Machine-learning estimates, not calculations

- 2H-WS2 in P63/mmc, Al replacing a W atom next to Hf replacing a W atom: surrogate HSE06 binding energy (positive if they attract) (Al_W(-1) + Hf_W(-2) → Al_W–Hf_W(-3)) -0.55 eV
- zinc-blende SiGe in F-43m, sulfur atom occupying a germanium site next to interstitial manganese, an ordered alloy: estimated HSE06 pair binding energy at total charge +1 1.21 eV
- ZrSiO4 in I41/amd, nearest-neighbor pair of a Zr atom at an interstitial site and Cd on the Zr site: ML-predicted HSE06 binding energy (positive if they attract) (Cd_Zr(-2) + Zr_i(+2) → Cd_Zr–Zr_i(0)) 2.59 eV
- 4H-SiC in P63mc, extra Be atom between lattice sites adjacent to F at an interstitial site: ML-HSE06 association energy for Be_i(+2) + F_i(-1) → Be_i–F_i(+1) 1.9 eV
- θ-Al2O3, substitutional Cd on the Al site adjacent to substitutional Hf on the Al site: estimated HSE06 binding energy for Cd_Al(-1) + Hf_Al(-1) → Cd_Al–Hf_Al(-2) -0.06 eV
- monoclinic HfO2 in P21/c, K at an interstitial site directly beside the Zr_Hf substitutional defect: surrogate HSE06 reaction energy gain for Zr_Hf(0) + K_i(-1) → Zr_Hf–K_i(-1) 0.38 eV
- HfZrO4 in Pc, Zn on Zr's site next to interstitial Hf, an ordered alloy: estimated HSE06 binding energy of the complex formed via Zn_Zr(-2) + Hf_i(-1) → Zn_Zr–Hf_i(-3) 1.14 eV
- zinc-blende GaAs in F-43m, Br_As-Ga_As complex: ML-HSE06 binding energy for all-neutral constituents 2.12 eV
- orthorhombic Si2N2O, F in place of one O atom next to a Co atom at an interstitial site: surrogate HSE06 binding energy when E_F lies at the conduction band's bottom -0.05 eV
- m-ZrO2, N interstitial with Sc on the Zr sublattice as its nearest neighbour: ML-predicted HSE06 equilibrium binding energy at the conduction band's bottom -0.29 eV
- 2H-AlN, Ca in place of one Al atom paired with Nb substituting for Al: estimated HSE06 binding energy (positive if they attract) (Ca_Al(0) + Nb_Al(+2) → Ca_Al–Nb_Al(+2)) 0.41 eV
- InGaZnO4 in P2/m, one Al atom in place of a host Zn atom immediately neighbouring one Ca atom in place of a host Zn atom, an ordered alloy: ML-estimated HSE06 Fermi-level-dependent binding energy at the valence band's top 0.01 eV